{"compound": "CsInLa4O13P2", "space_group": "No. 2", "method": "ML-HSE06 hybrid DFT", "predicted band gap [eV]": 5.4}
{"compound": "F2H6N7", "space_group": "No. 14", "method": "ML-r²SCAN+rVV10", "mean electron effective mass [electron masses]": 8}